Machine-learning estimates, not calculations

| Compound | Method | Remark | Work of separation [J/m²] |
|---|---|---|---|
| fluorite-type NiSi2 (111)/rhombohedral Ga3PO7 (11-20) interface | ML-estimated r2SCAN+rVV10 | this method failed a lab check: work of separation | 2.08 |
| 4H SiC (10-10)/trigonal Sm2O2Se (01-11) interface | ML-estimated r2SCAN+rVV10 | - | 1.71 |
| rock-salt KH (110)/defect chalcopyrite ZnIn2Se4 (001) interface | ML-estimated r2SCAN+rVV10 | - | 1.28 |
| Os (0001)/CoSi (110) interface | ML-estimated r2SCAN+rVV10 | this method has passed no lab check, and failed one on pairs that react | 4.26 |
| body-centered tetragonal In (110)/orthorhombic PtGe (001) interface | ML-estimated r2SCAN+rVV10 | - | 1.6 |
| Pt (111)/S-ended Ti2SC (0001) interface | ML-estimated r2SCAN+rVV10 | this method has passed no lab check, and failed one on pairs that react | 1.88 |
| trigonal Ti3O (0001)/rock-salt PaN (111) interface | ML-estimated r2SCAN+rVV10 | - | 3.81 |
| perovskite Ti3AlN (111)/cubic TbHg (110) interface | ML-estimated r2SCAN+rVV10 | - | 2.92 |
| orthorhombic Nb3B4 (001)/tetragonal BaTe2 (101) interface | ML-estimated r2SCAN+rVV10 | this method failed a lab check: work of separation | 2.5 |
| F-43m AlP(110) on Fm-3m Li2Te(110) | ML-estimated r2SCAN+rVV10 | - | 0.5 |
| fcc Au (100)/cubic HoTe (100) interface | ML-estimated r2SCAN+rVV10 | - | 1.85 |
| cubic LaPd3 (110)/hexagonal Hf (10-11) interface | ML-estimated r2SCAN+rVV10 | - | 3.89 |
| cubic Sc3InN (111)/tetragonal Rb2CaH4 (001) interface | ML-estimated r2SCAN+rVV10 | this method failed a lab check: work of separation | 1.04 |
| Ce (111)/VC (110) interface | ML-estimated r2SCAN+rVV10 | this method has passed no lab check, and failed one on pairs that react | 4.45 |
| AuCu3-type TmIn3 (111)/monoclinic Nb2O5 (100) interface | ML-estimated r2SCAN+rVV10 | this method failed a lab check: work of separation | 1.12 |
| ZrSi2-type HfGe2 (021)/CrB-type TaB (111) interface | ML-estimated r2SCAN+rVV10 | - | 2.86 |
| fluorite-type HgF2 (110)/fluorite-type RaF2 (111) interface | ML-estimated r2SCAN+rVV10 | - | 2.22 |
| cubic ScPd3 (111)/cubic PrB6 (111) interface | ML-estimated r2SCAN+rVV10 | - | 3.24 |
| cubic ScPd3 (111)/cubic YPd3 (111) interface | ML-estimated r2SCAN+rVV10 | - | 3.72 |
| P4/mmm CoPt(001) on C2/c Bi2Se3O10(110) | ML-estimated r2SCAN+rVV10 | this method failed a lab check: work of separation | 2.1 |
| fcc Pt (111)/bcc Nb (111) interface | ML-estimated r2SCAN+rVV10 | - | 5.41 |
| FeB-type ZrGe (010)/hexagonal TaB2 (0001) interface | ML-estimated r2SCAN+rVV10 | - | 3.73 |
| cubic ScPt (111)/cubic Tl2PtCl6 (111) interface | ML-estimated r2SCAN+rVV10 | this method failed a lab check: work of separation | 2.03 |
| tetragonal Ba2ZnN2 (110)/monoclinic ScNbO4 (110) interface | ML-estimated r2SCAN+rVV10 | - | 1.48 |